Surrogate-model predictions

ML-predicted r2SCAN+rVV10 run on Pm-3m TbZn(110)/Pnma Co2Si(100) stack finished: work of separation = 3.77 J/m2
ML-predicted r2SCAN+rVV10 run on I-42d AgGaS2(110)/P-3m1 Tm2O2S(0001) stack finished: work of separation = 0.65 J/m2
ML-predicted r2SCAN+rVV10 run on Pm-3m FeNi3(110)/P3_121 Te(10-10) stack (remark: this method failed a lab check: work of separation) finished: work of separation = 2.6 J/m2
ML-predicted r2SCAN+rVV10 run on I4/mmm MoSi2(001)/Fm-3m Pd(110) stack finished: work of separation = 4.74 J/m2
ML-predicted r2SCAN+rVV10 run on F-43m LiAlSi(110)/Fd-3m C(110) stack finished: work of separation = 3.46 J/m2
ML-predicted r2SCAN+rVV10 run on P6/mmm TaB2(10-11)/P6_3/mmc Nd(0001) stack finished: work of separation = 2.89 J/m2
ML-predicted r2SCAN+rVV10 run on Pm-3m Ba3SnO(111) on P63/mmc Co(0001) finished: work of separation = 2.29 J/m2
ML-predicted r2SCAN+rVV10 run on P4_2/mnm TiO2(110)/Pm-3m RbHgF3(110) stack finished: work of separation = 1.29 J/m2
ML-predicted r2SCAN+rVV10 run on Pm-3m TmTl(111)/R-3 MgTiO3(0001) stack (remark: this method failed a lab check: work of separation) finished: work of separation = 2.19 J/m2
ML-predicted r2SCAN+rVV10 run on I4/mmm Pa(110) on Pm-3n V3Si(100) finished: work of separation = 3.88 J/m2
ML-predicted r2SCAN+rVV10 run on Fm-3m Pt(110) on P4/mmm CuAu(001) finished: work of separation = 4.1 J/m2
ML-predicted r2SCAN+rVV10 run on I4/mmm Mn2Au(001)/Pm-3m Cu3Au(100) stack finished: work of separation = 2.81 J/m2
ML-predicted r2SCAN+rVV10 run on P6_3/mmc Be(10-11)/Pnma Pt2Ge3(001) stack finished: work of separation = 2.44 J/m2
ML-predicted r2SCAN+rVV10 run on Fm-3m Al(100)/I4_1/amd Sn(110) stack finished: work of separation = 1.42 J/m2
ML-predicted r2SCAN+rVV10 run on Fm-3m Ag(110)/Fm-3m SrSe(100) stack (remark: this method failed a lab check: work of separation) finished: work of separation = 0.74 J/m2
ML-predicted r2SCAN+rVV10 run on Pm-3m ScRh3(100)/Pm-3m PrHg(110) stack finished: work of separation = 3.69 J/m2
ML-predicted r2SCAN+rVV10 run on I4_1md NbP(001)/P4/mmm CuAu(110) stack finished: work of separation = 3.67 J/m2
ML-predicted r2SCAN+rVV10 run on P63mc MoN(11-20) on P63/mmc Ti3Al(0001) finished: work of separation = 5.44 J/m2
ML-predicted r2SCAN+rVV10 run on Tl(0001)/KMgF3(110) stack (remark: this method failed a lab check: a work of adhesion's change between two substrates) finished: work of separation = 0.35 J/m2
ML-predicted r2SCAN+rVV10 run on Pnma LaBO3(101) on Pm-3m K3AuO(100) finished: work of separation = 0.64 J/m2
ML-predicted r2SCAN+rVV10 run on I4/mmm ZrH2(101)/P-3m1 Nd2O3(01-11) stack (remark: this method failed a lab check: work of separation) finished: work of separation = 1.24 J/m2
ML-predicted r2SCAN+rVV10 run on Na(110) on SrMoO4(112) (scheelite structure) (remark: this method failed a lab check: a work of adhesion's change between two substrates) finished: work of separation = 0.66 J/m2
ML-predicted r2SCAN+rVV10 run on I4_1/amd Sn(100)/Fd-3m NdMg2(111) stack finished: work of separation = 2.08 J/m2
ML-predicted r2SCAN+rVV10 run on Fd-3m LiGa(111) on Pm-3m FeRh(110) finished: work of separation = 1.91 J/m2
ML-predicted r2SCAN+rVV10 run on C2/m Ta2Te3(20-1)/Pm-3n Nb3Pt(100) stack finished: work of separation = 1.69 J/m2
ML-predicted r2SCAN+rVV10 run on Pnma TiB(101) on I-42d CuPN2(100) (remark: this method failed a lab check: work of separation) finished: work of separation = 4.86 J/m2
ML-predicted r2SCAN+rVV10 run on Fm-3m Ca(111) on P-3m1 ThCu2P2(0001) (remark: this method failed a lab check: work of separation) finished: work of separation = 2.36 J/m2
ML-predicted r2SCAN+rVV10 run on Pm-3m NbRh3(111)/R-3c NdAlO3(10-11) stack (remark: this method failed a lab check: work of separation) finished: work of separation = 1.63 J/m2
ML-predicted r2SCAN+rVV10 run on Fm-3m LaP(100)/Pnnm RuP2(101) stack finished: work of separation = 1.82 J/m2
ML-predicted r2SCAN+rVV10 run on P4/mbm V3B2(100)/Pnnm RuAs2(001) stack (remark: this method failed a lab check: work of separation) finished: work of separation = 4.41 J/m2
ML-predicted r2SCAN+rVV10 run on Cmcm ScGe2(021)/Pnnm CrB4(100) stack finished: work of separation = 3.58 J/m2
ML-predicted r2SCAN+rVV10 run on La(111)/Li2CO3(001) stack (remark: this method failed a lab check: a work of adhesion's change between two substrates) finished: work of separation = 0.53 J/m2